Surrogate-model predictions

crystal, space group, system, functional, result
bixbyite Sc2O3, -, one Na atom in an interstitial position next to the H_i defect, surrogate HSE06, binding energy (positive if they attract) (H_i(-1) + Na_i(+1) → H_i–Na_i(0)) 0.54 eV
diamond cubic Si, Fd-3m, Co interstitial adjacent to Si at an interstitial site, estimated HSE06, neutral complex dissociation energy 1.56 eV
bulk 2H-WSe2, -, nearest-neighbour configuration of one Sc atom in place of a host W atom and the Sc-on-W substitution, ML-estimated HSE06, pair binding energy (Sc_W(0) + Sc_W(+1) → Sc_W–Sc_W(+1)) 1.14 eV
monoclinic ZrO2, -, complex of a Si atom occupying a Zr site and W at a Zr site, ML-predicted HSE06, neutral binding energy 0.13 eV
"SiGe, ordered as zinc blende (the real alloy is random)", -, Ta_Ge substitutional defect and Zn at a site normally held by Ge side by side, surrogate HSE06, "complex binding energy, Ta_Ge(+1) + Zn_Ge(-2) → Ta_Ge–Zn_Ge(-1) 0.64 eV"
bulk 2H-WS2, -, nearest-neighbor pair of Te on the S site and a Mo atom occupying a W site, ML-estimated HSE06, binding energy of the pair in charge state 0 -0.11 eV
rhombohedral LaAlO3, R-3c, In occupying one La site and Nb occupying one Al site side by side, ML-HSE06, pair binding energy (In_La(0) + Nb_Al(+1) → In_La–Nb_Al(+1)) 0.22 eV
h-BN, P63/mmc, O on the N sublattice and K occupying one B site on neighbouring sites, ML-HSE06, "complex binding energy, K_B(0) + O_N(+1) → K_B–O_N(+1) 2.88 eV"
monoclinic HfO2, -, nearest-neighbor pair of a nickel atom at an interstitial site and fluorine replacing an oxygen atom, ML-HSE06, "complex binding energy, F_O(+1) + Ni_i(0) → F_O–Ni_i(+1) 0.21 eV"
HfZrO4, Pc, "substitutional Te on the O sublattice paired with substitutional Ti on the Zr sublattice, an ordered alloy", ML-HSE06, binding energy (positive if they attract) (between neutral defects) 0.9 eV
wurtzite AlN, -, As at a N site next to Nb on the Al site, ML-HSE06, binding energy of the pair in charge state -1 0.91 eV
cubic diamond (C), -, nearest-neighbour configuration of an extra Fe atom between lattice sites and a single B atom replacing C, surrogate HSE06, neutral binding energy 5.19 eV